Surrogate-model predictions

Crystal & System & Method & Result \\
\hline
polar orthorhombic HfO2 & Zr in place of one Hf atom next to a Li interstitial & surrogate HSE06 & association energy for Zr_Hf(0) + Li_i(+1) → Zr_Hf–Li_i(+1) 0.02 eV \\
4H-SiC & Sn substituting for C beside a Bi atom occupying a C site & ML-estimated HSE06 & binding energy for Bi_C(+1) + Sn_C(0) → Bi_C–Sn_C(+1) -0.13 eV \\